According to ML-r2SCAN+rVV10, BaSb2F12 [P-1] has a universal anisotropy of 0.6.
According to ML-r²SCAN, LaNiBiSn2 [P4/nmm] has a universal anisotropy of 0.4.
According to ML-r2SCAN+U, Al4Fe2MnO10 [P2_1/c] has a universal anisotropy of 0.22.
According to ML-r²SCAN, MgRuY [C2/m] has a universal anisotropy of 1.1.
At the ML-r²SCAN level, AuNiCuAl [R3m] shows a universal anisotropy of 7.
According to ML-r²SCAN, Mn2VZn [P4/mmm] has a universal anisotropy of 0.9.
According to ML-r²SCAN, CuGe2In3La3 [P-62m] has a universal anisotropy of 0.8.
At the ML-r²SCAN level, Au3MnPd5Zn2 [Cm] shows a universal anisotropy of 1.3.
According to ML-r²SCAN, Al2NaSbTe2 [P-3] has a universal anisotropy of 0.8.
According to ML-r²SCAN, GeSc6Se3Te2 [C2/m] has a universal anisotropy of 0.7.
At the ML-r²SCAN level, Cu4Ga2La3 [C2/m] shows a universal anisotropy of 0.8.
According to ML-r²SCAN, Dy3O7Re [Amm2] has a universal anisotropy of 0.5.
According to ML-r²SCAN, ScZrTa4C4 [P1] has a universal anisotropy of 0.22.
According to ML-r²SCAN, Ca2CuGe [P-3m1] has a universal anisotropy of 2.9.
At the ML-r²SCAN level, CdN2Ti2Zr [P6_3/mmc] shows a universal anisotropy of 0.21.
According to ML-r²SCAN, SrMgCuZn2 [P4/nmm] has a universal anisotropy of 1.0.
According to ML-r²SCAN, IrRh3Sn4 [P2/m] has a universal anisotropy of 1.4.
According to ML-r²SCAN, AuLa2Pd2 [C2/m] has a universal anisotropy of 1.0.
According to ML-r²SCAN, orthorhombic dicalcium germanide has a universal anisotropy of 0.5.
According to ML-r2SCAN+rVV10, P2Se6Ti [Fdd2] has a universal anisotropy of 3.
According to ML-r²SCAN, Ag5Hf [Cmmm] has a universal anisotropy of 1.8.
According to ML-r²SCAN, S4Y2Zn [Fd-3m] has a universal anisotropy of 0.18.
At the ML-r²SCAN level, As3NaO12Sn2 [R-3c] shows a universal anisotropy of 0.4.
According to ML-r2SCAN+rVV10, HfS4Sr2 [P2_1/m] has a universal anisotropy of 4.
According to ML-r²SCAN, N14Sr3 [P2_1/c] has a universal anisotropy of 0.7.
According to ML-r²SCAN, Co3IrNb2 [P6_3/mmc] has a universal anisotropy of 0.3.
According to ML-r2SCAN+rVV10, C10H6Br4Cl2HgP2 [P-4b2] has a universal anisotropy of 1.6.
According to ML-r²SCAN, HfMg4Nb3 [Pmm2] has a universal anisotropy of 2.0.
According to ML-r²SCAN, Ag6RuSn [Pmm2] has a universal anisotropy of 0.7.
At the ML-r²SCAN level, AuIMgMnO10Pa [P-31c] shows a universal anisotropy of 0.6.
At the ML-r²SCAN level, dysprosium stannate (Dy2Sn2O7) [Fd-3m] shows a universal anisotropy of 0.015.
At the ML-r²SCAN level, Ag3GeSn4Sr2 [P-4m2] shows a universal anisotropy of 0.4.